# Estimates from a network trained on simulations for known or invented materials (not simulated directly)

ML-DFT-HSE06 run on SrMg2P2 [No. 164], lithium-on-magnesium substitution (Li_Mg) (remark: further charges may be stable) finished: trap depth E_c − E_t (0/-1) = 2.01 eV